A fitted model's guesses for known or invented materials

We ran ML-r2SCAN+rVV10 with HSE06 band edges on Cu3Au(111) on BaO(110) (rock salt structure) and found that its Schottky barrier height for electrons is 1.1 eV.